Estimates for ideal, clean interfaces

Q: What does estimated r²SCAN+rVV10 give for Ag(111)/ScB2(10−11) (remark: this method has passed no lab check, and failed one on pairs that react)?
A: The separation work is 2.04 J/m^2.

Q: What does estimated r²SCAN+rVV10 give for the LaTe(100)/TiN(100) interface?
A: The ideal work of separation (W_sep) is 0.97 J/m^2.

Task: estimate the estimated r²SCAN+rVV10 result for CuPd(110)/BaSO4(100) (remark: this method failed a lab check: a work of adhesion's change between two substrates).
Answer: separation work 0.64 J/m^2

Task: estimate the estimated r²SCAN+rVV10 result for P6/mmm SrAg5(10-10) on Immm K2PtS2(011) (remark: this method failed a lab check: work of separation).
Answer: ideal work of separation (W_sep) 0.85 J/m^2

Q: What does estimated r²SCAN+rVV10 give for the PtGe(011)/Na(100) interface?
A: The ideal work of separation (W_sep) is 1.57 J/m^2.

Task: estimate the estimated r²SCAN+rVV10 result for the CrB(111)/Li3As(10-10) interface (remark: this method failed a lab check: work of separation).
Answer: ideal work of separation (W_sep) 1.31 J/m^2

Q: What does estimated r²SCAN+rVV10 give for the La2BiO2(101)/Hf5Te4(110) interface?
A: The ideal work of separation (W_sep) is 1.14 J/m^2.

Q: What does estimated r²SCAN+rVV10 give for AgMg(110)/diamond-structured C(110) (remark: this method failed its lab check)?
A: The separation work is 2.28 J/m^2.

Q: What does estimated r²SCAN+rVV10 give for the FePt(101)/Sc2O2S(0001) interface (remark: this method failed a lab check: work of separation)?
A: The ideal work of separation (W_sep) is 0.96 J/m^2.

Q: What does estimated r²SCAN+rVV10 give for the Tb(0001)/SrTl(100) interface?
A: The ideal work of separation (W_sep) is 2.31 J/m^2.

Task: estimate the estimated r²SCAN+rVV10 result for the cubic GeTe(100)/NiF2(100) interface.
Answer: ideal work of separation (W_sep) 0.36 J/m^2

Task: estimate the estimated r²SCAN+rVV10 result for the Mo3Si(110)/Nb3B2(100) interface.
Answer: ideal work of separation (W_sep) 5.22 J/m^2